ML estimates for real and hypothetical materials (not first-principles results).

ML-r2SCAN predicts that BiTa3Os4 (P-6m2) has a bulk modulus K of 236 GPa.

ML-r2SCAN predicts that ZrHfCoPd (F-43m) has a bulk modulus K of 149 GPa.

ML-r2SCAN+rVV10 predicts that CaHf2NiB (Pmma) has a bulk modulus K of 86 GPa.

ML-r2SCAN gives In2PPd3Pt6 (P4/mmm) a bulk modulus K of 204 GPa.